Learned estimates of DFT results for possibly hypothetical materials

According to ML-r2SCAN+rVV10 with HSE06 band edges, the rhombohedral LiRhO2(0001)/cubic BaSnO3(100) interface, coincidence cell 2 has a VBO (LiRhO2 relative to BaSnO3) of 0.98 eV.
At the ML-r²SCAN level, a-Ge13Si17Sb18Te52 (at.%) (remark: a learned potential made the glass) shows a static dielectric constant ε0 of 21.8.
According to ML-r²SCAN, monoclinic Ir4FeMg3 (space group Cm) has a predicted band-gap energy of 0.00 eV.
According to an ML model of the study of a defect (r2SCAN, against HSE06's band edges), O-site N in trigonal Ac2SnO (space group P3_121) (remark: further charges may be stable) has a defect formation energy at mid-gap under the most favorable growth conditions of -0.04 eV.